ML-r²SCAN+rVV10 predicts that NiAl(110)/monolayer BiOBr has a work per unit area to rigidly separate the interface of 0.28 J m-2.
ML-r²SCAN+rVV10 gives HfN(100)/monolayer WSi2N4 a work per unit area to rigidly separate the interface of 0.70 J m-2.
ML-r²SCAN+rVV10 gives Hf(10-10)/monolayer PtTe2 a work per unit area to rigidly separate the interface of 2.96 J m-2.
ML-r²SCAN+rVV10 predicts that IrO2(110)/monolayer BiOCl has a work per unit area to rigidly separate the interface of 0.82 J m-2.
ML-r²SCAN+rVV10 predicts that Mg(10-10)/monolayer PtTe2 has a work per unit area to rigidly separate the interface of 0.76 J m-2.
ML-r²SCAN+rVV10 predicts that Tl(10-10)/monolayer MoS2 has a work per unit area to rigidly separate the interface of 0.45 J m-2.
ML-r²SCAN+rVV10 gives NiTe2/monolayer TiS3 a work per unit area to rigidly separate the interface of 0.34 J m-2.
ML-r²SCAN+rVV10 predicts that NiSi2(111)/monolayer WSe2 has a work per unit area to rigidly separate the interface of 0.36 J m-2.
ML-r²SCAN+rVV10 gives monolayer α-In2Se3 (octahedral In down) on NiAl(110) a work per unit area to rigidly separate the interface of 2.31 J m-2.
ML-r²SCAN+rVV10 predicts that HfSiS/monolayer WSSe (Se side down) has a work per unit area to rigidly separate the interface of 0.30 J m-2.
ML-r²SCAN+rVV10 predicts that Fe(100)/monolayer MoSSe (Se side down) has a work per unit area to rigidly separate the interface of 1.15 J m-2.
ML-r²SCAN+rVV10 gives Re(10-10)/monolayer α-In2Se3 (tetrahedral In down) a work per unit area to rigidly separate the interface of 4.63 J m-2.
ML-r²SCAN+rVV10 gives Ag(111)/monolayer PtS2 a work per unit area to rigidly separate the interface of 0.89 J m-2.
ML-r²SCAN+rVV10 gives monolayer HfS2 on NbSe2 a work per unit area to rigidly separate the interface of 0.26 J m-2.
ML-r²SCAN+rVV10 gives Pt3Sn(111)/monolayer BiOCl a work per unit area to rigidly separate the interface of 0.34 J m-2.
ML-r²SCAN+rVV10 predicts that Tl(10-10)/monolayer InSe has a work per unit area to rigidly separate the interface of 0.36 J m-2.
ML-r²SCAN+rVV10 predicts that TaC(100)/monolayer SnS has a work per unit area to rigidly separate the interface of 0.83 J m-2.
ML-r²SCAN+rVV10 gives Ru(0001)/monolayer PtTe2 a work per unit area to rigidly separate the interface of 1.93 J m-2.
ML-r²SCAN+rVV10 predicts that monolayer BiOBr on ZrSiSe has a work per unit area to rigidly separate the interface of 0.22 J m-2.
ML-r²SCAN+rVV10 predicts that Sn(100)/monolayer HfS2 has a work per unit area to rigidly separate the interface of 0.40 J m-2.
ML-r²SCAN+rVV10 gives Pd(100)/monolayer SnSe2 a work per unit area to rigidly separate the interface of 2.59 J m-2.
ML-r²SCAN+rVV10 predicts that monolayer GaS on Zn(0001) has a work per unit area to rigidly separate the interface of 0.32 J m-2.
ML-r²SCAN+rVV10 predicts that monolayer ZrS2 on VTe2 has a work per unit area to rigidly separate the interface of 0.28 J m-2.
ML-r²SCAN+rVV10 predicts that monolayer PtS2 on Bi(0001) has a work per unit area to rigidly separate the interface of 0.33 J m-2.